Surrogate-model predictions

Task: estimate the ML-HSE06 result for a substitutional Hf impurity at the Zr site next to an interstitial Mn atom in m-zirconia.
Answer: binding energy of the complex (positive if bound) for (Hf_Zr–Mn_i)^-1 formed from Hf_Zr^0 + Mn_i^-1 0.08 eV

Q: What does surrogate HSE06 give for an As-on-B antisite defect next to a substitutional Sc impurity at the B site in c-boron arsenide?
A: The binding energy of the complex (positive if bound) for (As_B–Sc_B)^+1 formed from As_B^+1 + Sc_B^0 is 0.06 eV.